{"compound": "TiAgF5", "space_group": "C2/c, #15", "method": "ML-r²SCAN+U and HSE06", "low-frequency dielectric constant": 11.2}
{"compound": "ordered CaSe0.5Te0.5", "space_group": "R3m, #160", "method": "ML-r²SCAN and r²SCAN+rVV10", "low-frequency dielectric constant": 6.9}
{"compound": "PuKRb2O5", "space_group": "Immm, #71", "method": "ML-r²SCAN+U and HSE06", "low-frequency dielectric constant": 10.6}
{"compound": "MgAsO3", "space_group": "P21/c, #14", "method": "ML-r²SCAN+U, with HSE06's ε∞", "low-frequency dielectric constant": 7.0}
{"compound": "Mg3AsBr3", "space_group": "Pm-3m, #221", "method": "ML-r²SCAN and r²SCAN+rVV10", "low-frequency dielectric constant": 11.5}
{"compound": "AlZn2CuS4", "space_group": "Pc, #7", "method": "ML-r²SCAN and r²SCAN+rVV10", "low-frequency dielectric constant": 8.1}
{"compound": "In4CaO7", "space_group": "C2/c, #15", "method": "ML-r²SCANh", "low-frequency dielectric constant": 9.5}
{"compound": "YGaS2", "space_group": "Pnma", "method": "ML-r2SCAN", "low-frequency dielectric constant": 20.9}
{"compound": "Ru2Rb2K2O9", "space_group": "P21/c, #14", "method": "ML-r²SCAN and HSE06", "low-frequency dielectric constant": 7.3}
{"compound": "V2P4O15", "space_group": "P2/c, #13", "method": "ML-r2SCAN", "low-frequency dielectric constant": 10.8}
{"compound": "Li2HPO3", "space_group": "P21/c, #14", "method": "ML-r2SCAN", "low-frequency dielectric constant": 4.55}
{"compound": "Ta2KBP8O24", "space_group": "C2/m, #12", "method": "ML-r²SCAN+U and HSE06", "low-frequency dielectric constant": 6.13}
{"compound": "ordered Sn0.25Ge0.75Te", "space_group": "Pm, #6", "method": "ML-r²SCAN and r²SCAN+rVV10", "low-frequency dielectric constant": 44.4}
{"compound": "PdHf7Sr3O19", "space_group": "Pccn, #56", "method": "ML-r2SCAN", "low-frequency dielectric constant": 19.2}
{"compound": "Ca2ZnMoO6", "space_group": "P21/c", "method": "ML-r2SCAN", "low-frequency dielectric constant": 32.8}
{"compound": "SnTeO4", "space_group": "Cmcm, #63", "method": "ML-r2SCAN", "low-frequency dielectric constant": 19.9}
{"compound": "Na3BiSe3", "space_group": "P213", "method": "ML-r²SCANh", "low-frequency dielectric constant": 13.3}
{"compound": "ZrMnLa2O6", "space_group": "P21/c, #14", "method": "ML-r²SCAN+U and HSE06", "low-frequency dielectric constant": 29.4}
{"compound": "ReCu3ZrLi4Cs2O10", "space_group": "P42/mmc, #131", "method": "ML-r²SCAN+U, with HSE06's ε∞", "low-frequency dielectric constant": 11.2}
{"compound": "HfZn2O4", "space_group": "Pm-3n, #223", "method": "ML-B3LYP", "low-frequency dielectric constant": 11.8}
{"compound": "nickel dioxide (NiO2)", "space_group": "P63mc, #186", "method": "ML-r²SCAN+U and r²SCAN+U+rVV10", "low-frequency dielectric constant": 12.9}
{"compound": "ordered BaMg1.5Zn1.5Se4", "space_group": "P3121, #152", "method": "ML-r2SCAN", "low-frequency dielectric constant": 11.2}
{"compound": "magnesium metatitanate (MgTiO3)", "space_group": "R3c, #161", "method": "ML-r²SCAN+U, with HSE06's ε∞", "low-frequency dielectric constant": 22.3}
{"compound": "WZn2CaN4", "space_group": "Pbca, #61", "method": "ML-r²SCANh", "low-frequency dielectric constant": 13.0}